bilayer LiTaCl6 by ML-r2SCAN+rVV10 (remark: this method failed a lab check) → interlayer separation energy 0.212 J m⁻²